Machine-learning estimates, not calculations

P_i in charge state +3 in Hf0.5Zr0.5O2 in hafnia's polar orthorhombic form, with Hf and Zr in alternate (001) planes was studied in surrogate r2SCAN, where its migration barrier equals 1.55 eV.

Within ML-predicted HSE06, one F atom in place of a host O atom with the Mg_Ge substitutional defect as its nearest neighbour in quartz-type GeO2 is found to have a complex binding energy, F_O(+1) + Mg_Ge(+1) → F_O–Mg_Ge(+2) of 1.11 eV.